Estimates for ideal, clean interfaces

compound & theory & remark & work of separation [J/m²] \\
\hline
C2/c Ta6S(100) on P63mc AlN(11-20) & ML-estimated r2SCAN+rVV10 & this method failed a lab check: work of separation & 2.9 \\
P63mc GaN(10-10) on Immm Rb2PtS2(011) & ML-estimated r2SCAN+rVV10 & - & 0.5 \\
AlTi$_{4}$N$_{3}$ (0001) (P6$_{3}$/mmc)/nickel titanate (0001) (R$\bar{3}$) junction & ML-estimated r2SCAN+rVV10 & this method failed a lab check: work of separation & 4.2 \\
zirconium (0001) (P6$_{3}$/mmc)/Ti$_{3}$AlC (110) (Pm$\bar{3}$m) junction & ML-estimated r2SCAN+rVV10 & - & 4.2 \\
actinium (111) (Fm$\bar{3}$m)/platinum silicide (100) (Pnma) junction & ML-estimated r2SCAN+rVV10 & - & 3.1 \\
rhodium (110) (Fm$\bar{3}$m)/molybdenum phosphide (10$\bar{1}$1) (P$\bar{6}$m2) junction & ML-estimated r2SCAN+rVV10 & - & 4.4 \\
magnesium aluminate (110) (Fd$\bar{3}$m)/NdRhO$_{3}$ (001) (Pnma) junction & ML-estimated r2SCAN+rVV10 & - & 2.6 \\
R-3m B6As(10-11) on Pnnm CaCl2(010) & ML-estimated r2SCAN+rVV10 & - & 0.8 \\
potassium (110) (Im$\bar{3}$m)/niobium iron antimonide (100) (F$\bar{4}$3m) junction & ML-estimated r2SCAN+rVV10 & this method failed a lab check: work of separation & 0.9 \\
zinc germanium phosphide (100) (I$\bar{4}$2d)/gallium phosphide (100) (F$\bar{4}$3m) junction & ML-estimated r2SCAN+rVV10 & - & 2.5 \\
scandium trialuminide (100) (Pm$\bar{3}$m)/copper scandium oxide (11$\bar{2}$0) (P6$_{3}$/mmc) junction & ML-estimated r2SCAN+rVV10 & this method failed a lab check: work of separation & 1.6 \\
zirconium diboride (11$\bar{2}$0) (P6/mmm)/lanthanum aluminate (01$\bar{1}$2) (R$\bar{3}$c) junction & ML-estimated r2SCAN+rVV10 & this method failed a lab check: work of separation & 2.5 \\
platinum (100) (Fm$\bar{3}$m)/niobium arsenide (001) (I4$_{1}$md) junction & ML-estimated r2SCAN+rVV10 & - & 5.6 \\
dititanium nitride (101) with a potassium (110) overlayer & ML-estimated r2SCAN+rVV10 & this method has passed no lab check, and failed one on pairs that react & 0.8 \\
ZrIr$_{3}$ (100) (Pm$\bar{3}$m)/dititanium nitride (110) (P4$_{2}$/mnm) junction & ML-estimated r2SCAN+rVV10 & - & 5.6 \\
Pca21 CoAsS(120) on R-3m SrCN2(01-12) & ML-estimated r2SCAN+rVV10 & - & 0.6 \\